## ordered Ga₀.₂Al₀.₈As (R3m), temperature: 300
ML-r²SCAN results
mean lattice thermal conductivity with one isotope of each element at 300 K by the Boltzmann equation in r2SCAN: 50 W/(m K)

## Tl₂Sr₂Pb₂Cd₃Ge₄Se₁₆ (I4̄2d), temperature: 300
ML-r²SCAN results
mean lattice thermal conductivity with one isotope of each element at 300 K by the Boltzmann equation in r2SCAN: 0.281 W/(m K)

## Na3InAs2 (P21/c), temperature: 300
ML-r²SCAN results
mean lattice thermal conductivity with one isotope of each element at 300 K by the Boltzmann equation in r2SCAN: 0.77 W/(m K)

## TlCu₃S₂ (C2/m), at T = 300 K
ML-r2SCAN+rVV10 results
isotopically pure lattice thermal conductivity: 0.56 W/(m K)

## LaYMgO4 (R32)
ML-r²SCAN results
mean lattice thermal conductivity with one isotope of each element at 300 K by the Boltzmann equation in r2SCAN: 2.70 W/(m K)

## BaCa2Sn3Te3O18 (P312), temperature: 300
ML-r²SCAN results
mean lattice thermal conductivity with one isotope of each element at 300 K by the Boltzmann equation in r2SCAN: 5.9 W/(m K)

## Y₂TeS₂ (Fddd), temperature: 300
ML-r²SCAN results
mean lattice thermal conductivity with one isotope of each element at 300 K by the Boltzmann equation in r2SCAN: 3.6 W/(m K)

## NaAlAs₂O₇ (P2₁/m), at T = 300 K
ML-r²SCAN results
isotopically pure lattice thermal conductivity: 2.82 W/(m K)

## C₇H₉FO₃ (P2₁2₁2₁), at T = 300 K
ML-r²SCAN results
isotopically pure lattice thermal conductivity: 1.18 W/(m K)

## MnCuLa2S4 (Pm), at 300 K
ML-r²SCAN results
isotopically pure lattice thermal conductivity: 1.48 W/(m K)

## MgVZn₂Se₄ (P4/nmm), at T = 300 K
ML-r²SCAN results
isotopically pure lattice thermal conductivity: 9.5 W/(m K)

## MgScInTe₃ (Cmcm), temperature: 300
ML-r2SCAN+rVV10 results
mean lattice thermal conductivity with one isotope of each element at 300 K by the Boltzmann equation in r2SCAN: 0.63 W/(m K)